Zr2Ge2TeSe (P4mm) / ML-DFT (r2SCAN) / bulk modulus B: 75 GPa
monoclinic Sr2CaIrO6 (C2/m) / ML-DFT (r2SCAN) (remark: without LO-TO splitting) / highest optical phonon frequency at Γ: 766 cm⁻¹
a-Zr–Ta–Y–Si–O (15 at.% Zr, 7 at.% Ta, 6.3 at.% Y, 5 at.% Si and 66.8 at.% O) / ML-r2SCAN+rVV10 (remark: a learned potential made the glass) / formation energy E_f: -3.46 eV per atom
tetragonal Ta4MnNi (I422) / ML-DFT (r2SCAN) / bulk modulus B: 211 GPa
amorphous Si82Ta18 oxynitride with 33% N / ML-hybrid DFT (HSE06) (remark: a learned potential made the glass) / estimated band gap including tail states: 3.34 eV
AgMg(110)/BaF2(110) stack / ML-r2SCAN+rVV10 (remark: this method failed a lab check) / interface separation energy: 0.56 J/m2
Cu3Au(111)/BaO(001) stack / ML-r2SCAN+rVV10 with HSE06 band edges / electron Schottky barrier: 1.80 eV
rhombohedral Mn2InSbO6 (0001) (R3), from the bulk band edges / ML-DFT (r2SCAN) / ionization potential: 4.87 eV
Al(100)/ML phosphorene / ML-r2SCAN+rVV10 / ideal work of separation (unrelaxed): 0.70 J/m2
P63/mmc WS2(0001) on Pm-3m BaSnO3(100) / ML-r2SCAN+rVV10 with HSE06 band edges / ΔE_v (WS2 relative to BaSnO3): 1.13 eV
hexagonal MgB2(0001) deposited on trigonal BaMg2Sb2(0001) / ML-r2SCAN+rVV10 with HSE06 band edges (remark: this method failed a lab check) / electron Schottky barrier: 0.56 eV
cubic CsBr(110)/rhombohedral KTbS2(0001) junction / ML-r2SCAN+rVV10 with HSE06 band edges (remark: 4f levels left out) / ΔE_v (CsBr relative to KTbS2): -1.77 eV